Read every value below as a machine-learned estimate of what the stated method would give, not as a calculation or measurement. Some random noise has been added.

Result for the Re(0001)/ZnO(10-10) (wurtzite structure) boundary decorated with O at a coverage of 0.93 ML (remark: not checked against measurements), ML-estimated r2SCAN level, relaxed separation work: 0.3 J/m2.
The ML-estimated r2SCAN+rVV10 value of the relaxed separation energy per unit area for Fe(110) deposited over B at 1/2 monolayer coverage on rock salt-type HfC(001) (remark: this method has passed no lab check, and failed one on pairs that react) is 3.3 J/m2.
For a layer of TiN(001) on a substrate of HfO2(101) (tetragonal zirconia structure) with F at a coverage of 0.20 ML sandwiched between them (remark: this method failed a lab check: a work of adhesion's change between two substrates), the interfacial work of separation at the ML-estimated r2SCAN+rVV10 level of theory is 1.38 J/m2.
Checked the ML-estimated r2SCAN+rVV10 relaxed separation work for the NiAl(110)/Ti5Si3(10-10) (Mn5Si3 structure) interface with 1.1e15 B atoms per square centimetre (remark: this method has passed no lab check, and failed one on pairs that react) and got 3.28 J/m².
Based on ML-estimated r2SCAN+rVV10, the impurity-modified work of separation for W(110)/LaAlO3(10-14) (rhombohedral perovskite structure) with H at 12.3 atoms per nm² between film and substrate (remark: this method failed a lab check: a work of adhesion's change between two substrates) is estimated at about 1.0 J/m2.
The ML-estimated r2SCAN+rVV10 prediction for the work of separation (relaxed, with the impurity staying on whichever surface gives the lower energy) of Co(0001) on TaN(110) (rock salt structure) with a sheet density of 2.8e14 Mg atoms per cm² trapped beneath the film (remark: this method has passed no lab check, and failed one on pairs that react) is 3.08 J/m².
Modelling CuPd(110) on In2O3(110) (bixbyite structure) with 11.0 B atoms per square nanometre where the two meet (remark: this method failed a lab check: a work of adhesion's change between two substrates) with ML-estimated r2SCAN+rVV10, one finds that the work of separation after relaxation is 2.5 J/m2.
Q: What is the ML-estimated r2SCAN+rVV10 interfacial work of separation for V(110)/NaF(001) (rock salt structure) with 0.80 ML of Si between film and substrate (remark: this method failed a lab check: a work of adhesion's change between two substrates)? A: 0.4 J/m².
When NiAl(110) on anti-CdI2-type Ta2C(01-11) with 1.4e15 atoms/cm² of C trapped beneath the film (remark: not checked against measurements) is treated with ML-estimated r2SCAN, the relaxed work of adhesion is 2.49 J/m2.
In ML-estimated r2SCAN, the separation energy per unit area (after relaxation, impurity kept on the side that minimizes the energy) associated with the Ti(0001)/rock salt-type HfC(001) boundary decorated with Cr impurities at 7.5e14 cm⁻² (remark: not checked against measurements) is about 4.1 J/m².
If you need the relaxed work of separation (cost per unit area of detaching the film, with the impurity on the more favourable face) for the Ni(001)/spinel-type MgGa2O4(001) junction incorporating N at 4.3 atoms per nm² (remark: not checked against measurements), ML-estimated r2SCAN gives 0.5 J/m².
The ML-estimated r2SCAN number for the work of adhesion (energy per area to part the interface into relaxed surfaces, leaving the impurity where the energy is lower) of tetragonal zirconia-type ZrO2(001) covered first with F at 2.9 atoms per nm² and then with In(101) (remark: not checked against measurements) is about 0.64 J/m².
We consider the W(110)/Ti-ended Ti5Si3(0001) (Mn5Si3 structure) stack with a sheet density of 3.1e14 H atoms per cm² between the layers (remark: this method has passed no lab check, and failed one on pairs that react), for which the ML-estimated r2SCAN+rVV10 relaxed work of separation (cost per unit area of detaching the film, with the impurity on the more favourable face) is about 3.2 J/m².
The work of separation after relaxation that ML-estimated r2SCAN+rVV10 assigns to an overlayer of Os(0001) on wurtzite-type BeO(11-20) with 0.92 ML of S at the buried interface (remark: this method failed a lab check: a work of adhesion's change between two substrates) is 0.45 J/m².
The separation energy per unit area (after relaxation, impurity kept on the side that minimizes the energy) obtained with ML-estimated r2SCAN for the NiAl(110)/N-ended tungsten carbide-type TaN(10-12) interface after the addition of Cl at 7.3 atoms per nm² (remark: not checked against measurements) is 0.4 J/m2.
[ML-estimated r2SCAN+rVV10] The separation energy per unit area (after relaxation, impurity kept on the side that minimizes the energy) for Cr(110) on A-type sesquioxide-type La2O3(0001) with O impurities at 2.8e14 cm⁻² between them (remark: this method failed a lab check: a work of adhesion's change between two substrates) is 1.8 J/m2.
Estimated impurity-modified work of separation for Ba(110) bonded to Ta2Si(112) (CuAl2 structure) with B at a coverage of 1.38 ML in between (remark: not checked against measurements) (ML-estimated r2SCAN): 1.96 J/m2.
Method: ML-estimated r2SCAN+rVV10; property: relaxed work of adhesion; structure: the Sn(100)/TiSi2(001) (C54 structure) stack with O impurities at 1.3e15 cm⁻² between the layers (remark: this method has passed no lab check, and failed one on pairs that react); value: 0.33 J/m2.
